Assume the ML-estimated refractive index of Ba2CaO13Se2Zr3 is 1.94.